Machine-learning estimates for materials that may not exist:

Calculations on BeHgGe₂P₄ (space group #82) with ML-r²SCAN yield an ion-clamped dielectric constant of 11.7.